Estimates for ideal, clean interfaces

- I41/a AgTcO4(001) on Immm K2PtS2(001): ML-estimated r2SCAN+rVV10 ideal work of separation (W<sub>sep</sub>) 0.53 J/m^2